Properties predicted by machine learning for real and hypothetical materials:

Ta<sub>3</sub>WPd<sub>4</sub>B<sub>4</sub> in P4<sub>2</sub>/mcm, no. 132 was studied in ML-DFT (r2SCAN), where its modulus of rigidity equals 123 GPa. Within an ML model of the study of a defect (r2SCAN, against HSE06's band edges, with one trapped carrier's self-interaction removed), a substitutional Eu impurity at the Zn site (EuZn) in CdZn<sub>7</sub>As<sub>8</sub>O<sub>28</sub> in P1, no. 1 (remark: further charges may be stable) is found to have an energy of formation of the defect with the Fermi energy at the gap centre, in the growth limit that favours it of 0.71 eV. the ZrAg/InAs (110) interface was studied in ML-DFT (r2SCAN), where its interface energy per unit area equals -0.65 J/m2. Within ML-DFT (r2SCAN), Ti<sub>2</sub>AgP<sub>2</sub> in P4/mmm, no. 123 is found to have a formation energy from the elements of -0.79 eV/atom.